Neural-network predictions (not simulated directly).

amorphous Co79Al15Te6 oxide | ML-r²SCAN (remark: a learned potential made the glass) | static dielectric constant ε0: 12.7
amorphous Ge46As18S22Se14 | ML-r²SCAN (remark: a learned potential made the glass) | static dielectric constant ε0: 18.2
amorphous (SiO2)0.76(TiO2)0.24 | ML-r²SCAN (remark: a learned potential made the glass) | static dielectric constant ε0: 5.43
amorphous Hf0.7Y0.22Si0.08O1.328N0.375 | ML-r²SCAN (remark: a learned potential made the glass) | static dielectric constant ε0: 20.0
amorphous Hf0.66Ti0.34O1.505N0.33 | ML-r²SCAN (remark: a learned potential made the glass) | static dielectric constant ε0: 24.4
amorphous (SnO2)0.778(P2O5)0.081(WO3)0.141 | ML-r²SCAN (remark: a learned potential made the glass) | static dielectric constant ε0: 12.5
amorphous Zr67Ba33 oxynitride with 74% N | ML-r²SCAN (remark: a learned potential made the glass) | static dielectric constant ε0: 22.7
amorphous (ZnO)0.649(Ga2O3)0.128(In2O3)0.115(Al2O3)0.108 | ML-r²SCAN (remark: a learned potential made the glass) | static dielectric constant ε0: 12.2
amorphous (In2O3)0.673(Ga2O3)0.145(SnO2)0.182 | ML-r²SCAN (remark: a learned potential made the glass) | static dielectric constant ε0: 15.5
amorphous Si28C27H45 (at.%, 2.402 g/cm3) | ML-r²SCAN (remark: a learned potential made the glass) | static dielectric constant ε0: 7.9
glassy LaTiAlOx (La:Ti:Al = 69:27:4) | ML-r²SCAN (remark: a learned potential made the glass) | static dielectric constant ε0: 24.2
amorphous (La2O3)0.302(Nb2O5)0.248(HfO2)0.31(TiO2)0.14 | ML-r²SCAN (remark: a learned potential made the glass) | static dielectric constant ε0: 22.5